Values estimated by a neural network for possibly hypothetical materials (not first-principles results).

Calculations on ZrY2GaC2 (P63/mmc) with ML-DFT (r2SCAN) yield a bulk resistivity at room temperature of 48 μΩ-cm.
Calculations on YIr2B2C (I4/mmm) with ML-DFT (r2SCAN) yield a bulk elastic modulus of 240 GPa.
With ML-r2SCAN+rVV10 with HSE06 band edges, we obtain for the TiSe2/monolayer Bi2Te3 junction (remark: this method failed a lab check) a barrier height ΦBn of 0.3 eV.
With ML-hybrid DFT (HSE06), we obtain for CuSc6Se5 (C2/m) an estimated band gap Eg of 0.0 eV.